Rough figures, taken from calculations and perturbed at random

| formula | case | theory | E(+/0) - E_VBM [eV] |
|---|---|---|---|
| wurtzite gallium nitride | As_N-V_N pair | approximate HSE06 hybrid DFT | 3.06 |